Surrogate-model predictions

At the estimated r²SCAN+rVV10 level, F-43m CdS(110) on P3121 BaZnO2(01-12) shows a work of separation of 1.17 J/m².

At the estimated r²SCAN+rVV10 level, hexagonal CdSe (11-20) with an orthorhombic CuSbS<sub>2</sub> (100) overlayer shows a work of separation of 0.36 J/m².